Q: What does ML-RPBE give for the (130) surface of Al4Ge3 in C2221?
A: The adsorption energy of atomic hydrogen at the GGA-RPBE level is -0.17 eV.

Task: estimate the ML-RPBE result for the (001) surface of Pd2RhIn5 in Cmcm.
Answer: adsorption energy of atomic hydrogen at the GGA-RPBE level 0.10 eV

Task: estimate the ML model of the study of adsorption in HSE06 (starting from r2SCAN's structures) result for a (100) slab of Ag₂CrO₅ in #15.
Answer: H₂O adsorption energy (HSE06) -0.56 eV

Q: What does an ML model of the study of adsorption in HSE06+D4 (starting from r2SCAN's structures) give for a (102) slab of MoRh in #51?
A: The adsorption energy of hydrogen from HSE06 with the D4 dispersion correction is -1.01 eV.

Task: estimate the ML-RPBE result for a (210) slab of VGa in #198.
Answer: adsorption energy of atomic nitrogen at the GGA-RPBE level -1.27 eV

Q: What does ML-RPBE give for a (100) slab of CaRu₄P₁₂ skutterudite?
A: The adsorption energy of atomic carbon at the GGA-RPBE level is 3.03 eV.

Q: What does an ML model of the study of adsorption in HSE06 (starting from r2SCAN's structures) give for a (101) slab of YNi₅Zn₇ in #121?
A: The oxygen adsorption energy calculated with the HSE06 hybrid functional is -0.84 eV.

Task: estimate the ML-RPBE result for a (100) slab of Ni₄Al₃Ge in #4.
Answer: adsorption energy of atomic sulfur at the GGA-RPBE level -1.20 eV